Calculated results with some random noise added

1. InGaZnO4, La interstitial in charge state +3, ordered crystalline: approximate r2SCAN (remark: In r2SCAN another form that isn't compact lies up to 0.5 eV below the one that the barrier counts from) energy barrier for diffusion (excluding formation) (along [0 1 0]) 2.16 eV
2. 4H-SiC (P63mc), extra O atom between lattice sites paired with a single C interstitial at nearest-neighbour distance: approximate HSE06 binding energy (positive if they attract) (C_i(+1) + O_i(0) → C_i–O_i(+1)) 2.14 eV
3. bulk 2H-WSe2, Ca interstitial with charge +2: approximate r2SCAN (remark: r2SCAN's barrier changed by -0.26 eV from the smaller supercell to the larger, so it may not be converged in the cell's size) migration barrier (within the (0 0 1) plane) 1.63 eV
4. monoclinic ZrO2, Ge_Zr-N_O pair: approximate HSE06 ε(+3/+1) referenced to the valence band edge 1.99 eV
5. rutile SnO2, Sb_Sn-V_Sn pair: approximate HSE06 (remark: Sb_Sn–v_Sn can rearrange into a lower defect; v_Sn(-4) may not be converged; v_Sn can rearrange into a lower defect) binding energy (positive if they attract) (Fermi level at the conduction band's bottom) 2.21 eV
6. silicon, Ga_Si-V_Si pair, q = 0, unpaired electrons: 1: approximate HSE06 migration barrier (in all three dimensions) 1.31 eV
7. SiO2 (P3221), migration of interstitial P, α-quartz, charge +1: approximate r2SCAN (remark: The lowest form's or the saddle's largest moves, in the smaller cell and then in HSE06, add up to over 0.8 Å, so HSE06's value is less sure) hopping barrier for long-range diffusion (along [0 0 1]) 1.27 eV
8. rock-salt MgO, vacancy left by a missing Mg atom paired with the Ga-on-Mg substitution at nearest-neighbour distance: approximate HSE06 fixed-charge binding energy for Ga_Mg(+1) + v_Mg(+1) → Ga_Mg–v_Mg(+2) 0.09 eV
9. zinc-blende BN, single C atom replacing N directly beside an empty N lattice site: approximate HSE06 (remark: C_N–v_N can rearrange into a lower defect) energy of the -1/-2 transition above the valence band top 5.59 eV
10. bixbyite In2O3, empty In lattice site paired with the W_In substitutional defect at nearest-neighbour distance: approximate HSE06 pair binding energy at total charge 0 3.67 eV
11. 2H-MoS2 (P63/mmc), C_S-Cl_S complex: approximate HSE06 pair binding energy (C_S(-1) + Cl_S(0) → C_S–Cl_S(-1)) 1.01 eV
12. HfZrO4 (Pc), complex of Al at a Hf site and Ta in place of one Hf atom, an ordered alloy: approximate HSE06 (remark: some electrons of Al_Hf–Ta_Hf(-5) may be the host's own; Al_Hf–Ta_Hf(-5) may not be converged; some electrons of Ta_Hf(-4) may be the host's own) binding energy (positive if they attract) (Al_Hf(-1) + Ta_Hf(-4) → Al_Hf–Ta_Hf(-5)) -0.25 eV
13. sinoite (Si2N2O), C on N's site next to interstitial H: approximate HSE06 binding energy in the neutral charge state 4.89 eV
14. Cu (Fm-3m), Cu-site Mo with an adjacent Cu vacancy, fcc: approximate r2SCAN diffusion barrier (in all three dimensions) 0.71 eV
15. zinc-blende InP (F-43m), Cd substituting for In in the first coordination shell of Zn at a site normally held by In: approximate HSE06 energy lowering upon pairing, Cd_In(-1) + Zn_In(-1) → Cd_In–Zn_In(-2) -0.63 eV
16. zinc-blende GaP, complex of Te in place of one P atom and the P vacancy: approximate HSE06 (remark: Te_P–v_P can rearrange into a lower defect; v_P(-3) can rearrange into a lower defect; v_P can rearrange into a lower defect; a lower state of v_P(-3) may be missing) binding energy at E_F = the conduction band's bottom 0.41 eV
17. wurtzite AlN, nearest-neighbour configuration of substitutional Ti on the Al site and substitutional Y on the Al site: approximate HSE06 fixed-charge binding energy (q = +1) -0.35 eV
18. θ-Al2O3, nearest-neighbor pair of a Hf_Al substitution and fluorine on the oxygen site: approximate HSE06 transition level above valence band (-1/-2) 6.28 eV
19. sphalerite-type CdTe, single Te vacancy next to the Ag_Cd substitutional defect: approximate HSE06 binding energy for E_F pinned at mid-gap 1.02 eV
20. polar orthorhombic HfO2, 1NN complex of the N-on-O substitution with substitutional Sr on the Hf site: approximate HSE06 thermodynamic charge transition level (0/-1) from the valence band 2.27 eV
21. hexagonal La2O3, Al_La-H_i pair: approximate HSE06 ε(+1/-1) − E_V 3.38 eV
22. GeO2 (P42/mnm), Co migration by the interstitial mechanism, rutile, charge +2, unpaired electrons: 1: approximate HSE06 (remark: By the program's test, r2SCAN's top is a crossing of two electronic states, and not a smooth saddle; If the spin changes on the way, to 3 unpaired electrons, the barrier in r2SCAN could be as low as 0.66 eV; If the spin changes on the way, to 3 unpaired electrons, the barrier in HSE06 could be as low as 0.41 eV) migration barrier (along [0 0 1]) 1.09 eV
23. zircon, ZrSiO4, complex of interstitial H and La on the Zr sublattice at nearest-neighbour separation: approximate HSE06 thermodynamic charge transition level (+2/0) from the valence band 0.15 eV
24. wurtzite GaN, Li on Ga's site next to interstitial Li: approximate HSE06 transition level above valence band (+1/0) 0.42 eV
25. rhombohedral perovskite LaAlO3, complex of F substituting for O and a missing O atom: approximate HSE06 distance of the +3/+2 level below the conduction band 1.44 eV
26. cubic Y2O3 (Ia-3), Al occupying one Y site directly beside substitutional F on the O site: approximate HSE06 transition level above valence band (+2/+1) 0.73 eV
27. orthorhombic YF3, H_int carrying total charge +1: approximate r2SCAN kinetic barrier to long-range diffusion (within the (0 1 0) plane) 0.8 eV
28. SnO (P4/nmm), La interstitial with charge +3, tetragonal: approximate HSE06 (remark: In r2SCAN a form with the displaced host atom further from the guest, or the host further rearranged, lies up to 0.3 eV below the lowest compact form) migration barrier (within the (0 0 1) plane) 1.38 eV
29. β-Ga2O3, Li at a site normally held by Ga paired with the Si-on-Ga substitution at nearest-neighbour distance: approximate HSE06 depth of the +1/0 level below the CBM 2.72 eV
30. tetragonal SrTiO3, In_int in charge state +3: approximate HSE06 kinetic barrier to long-range diffusion (in all three dimensions) 0.67 eV
31. GaAs (F-43m), +2 state of interstitial Zn, zinc-blende: approximate r2SCAN diffusion barrier (in all three dimensions) 0.72 eV
32. C-type Sc2O3, F_O-H_i complex: approximate HSE06 +2/0 level, VBM-referenced 4 eV